Estimates, from a fitted model

Subject: YTa3S6 ML-estimated work function
Hi, the value is 3.9 electron volts.